Surrogate-model predictions

With estimated r²SCAN+rVV10, we obtain for rhombohedral YOF(0001) with an orthorhombic RbO(011) overlayer a work of separation (WoS) of 0.24 J m-2.
With estimated r²SCAN+rVV10, we obtain for cubic CeO2(110) with a cubic Nb3Sn(110) overlayer (remark: this method failed a lab check: work of separation) a work of separation (WoS) of 3.09 J m-2.